Calculated results with some random noise added

Mo on Ti moving with a neighbouring V_Ti in Ti (hcp) was studied in approximate r2SCAN, where its hopping barrier for long-range diffusion (in all three dimensions) equals 0.49 eV.